Estimated by a model fitted to DFT

Crystal	Theory	Work of separation (WoS) [J m-2]
P6/mmm YCu5(10-10) on Pm-3m Pd3Sn(100)	ML-estimated r2SCAN+rVV10	3.78